A fitted model's guesses for real and hypothetical materials (not calculations):

With ML-r2SCAN+rVV10, we obtain for Pm-3m HoMg(110) on I4/mcm Co2B(101) (remark: this method failed a lab check) an interface separation energy of 3.7 J/m2.

Calculations on a film of Pm-3m MgAu(111) on Fm-3m Cu(110), lattice match 4 with ML-r2SCAN+rVV10 (remark: this method failed a lab check) yield an interface separation energy of 2.6 J/m2.

With ML-r2SCAN+rVV10, we obtain for I4/mcm CoSn2(110) on Fm-3m YP(100) (remark: this method failed a lab check) an interface separation energy of 1.1 J/m2.

Calculations on a film of Cmc2<sub>1</sub> Si<sub>2</sub>N<sub>2</sub>O(110) on R-3c GaF<sub>3</sub>(0001), lattice match 2 with ML-r2SCAN+rVV10 (remark: this method failed a lab check) yield an interface separation energy of 2.2 J/m2.